* Pnma BaCu2Se2(100) on F-43m ScPdSb(100): ML-r2SCAN+rVV10 shortest distance across 2.51 Å